Learned estimates of DFT results (not first-principles results):

[ML-r²SCAN+rVV10] glassy In–Ge–Te–S (17 at.% In, 35 at.% Ge, 13 at.% Te and 35 at.% S) (remark: a learned potential made the glass): formation energy per atom (E_form) = -0.21 eV per atom
[ML-r²SCAN+rVV10] glassy AlYLaOx (Al:Y:La = 45:30:25) (remark: a learned potential made the glass): formation energy per atom (E_form) = -3.57 eV per atom
[ML-r²SCAN+rVV10] glassy Te₀.₅₉Bi₀.₂₄Ta₀.₁₇Ox (remark: a learned potential made the glass): formation energy per atom (E_form) = -1.55 eV per atom
[ML-r²SCAN+rVV10] glassy silicon-carbon-nitrogen (51 at.% Si, 43 at.% C and 6 at.% N, 2.371 g/cm3) (remark: a learned potential made the glass): formation energy per atom (E_form) = 0.19 eV per atom
[ML-r²SCAN+rVV10] glassy tin silicon yttrium oxynitride (Sn₀.₄₂Si₀.₃₃Y₀.₂₅O₁.₄₅₈N₀.₂₇₈) (remark: a learned potential made the glass): formation energy per atom (E_form) = -2.43 eV per atom
[ML-r²SCAN+rVV10] glassy Ta₀.₇₁Na₀.₂₄Ca₀.₀₅Ox (remark: a learned potential made the glass): formation energy per atom (E_form) = -2.95 eV per atom
[ML-r²SCAN+rVV10] glassy Sn–Mo–Te (60 at.% Sn, 15 at.% Mo and 25 at.% Te) (remark: a learned potential made the glass): formation energy per atom (E_form) = 0.08 eV per atom
[ML-r2SCAN] melt-quenched amorphous Zr–Nb (63 at.% Zr and 37 at.% Nb) (remark: a learned potential made the glass): formation energy per atom (E_form) = 0.16 eV per atom
[ML-r²SCAN+rVV10] amorphous Hf57Y33Al10 oxide (remark: a learned potential made the glass): formation energy per atom (E_form) = -3.74 eV per atom
[ML-r²SCAN+rVV10] glassy Si₀.₇₃Ti₀.₀₉Al₀.₀₉B₀.₀₉Ox (remark: a learned potential made the glass): formation energy per atom (E_form) = -2.97 eV per atom
[ML-r²SCAN+rVV10] amorphous Al78Mg18Hf4 oxide (remark: a learned potential made the glass): formation energy per atom (E_form) = -3.22 eV per atom
[ML-r²SCAN+rVV10] glassy Nb–Sn–Ge–Sb (30 at.% Nb, 26 at.% Sn, 20 at.% Ge and 24 at.% Sb) (remark: a learned potential made the glass): formation energy per atom (E_form) = 0.05 eV per atom
[ML-r²SCAN+rVV10] glassy germanium oxynitride (GeON₀.₆₆₇) (remark: a learned potential made the glass): formation energy per atom (E_form) = -1.06 eV per atom
[ML-r²SCAN+rVV10] amorphous Zr55Hf39Ge6 oxide (remark: a learned potential made the glass): formation energy per atom (E_form) = -3.58 eV per atom
[ML-r2SCAN] melt-quenched amorphous Co–Fe–Si–B (38 at.% Co, 33 at.% Fe, 5 at.% Si and 24 at.% B) (remark: a learned potential made the glass): formation energy per atom (E_form) = -0.04 eV per atom
[ML-r²SCAN+rVV10] glassy Hf₀.₄Ga₀.₃₅Y₀.₁₄Ti₀.₁₁Ox (remark: a learned potential made the glass): formation energy per atom (E_form) = -3.18 eV per atom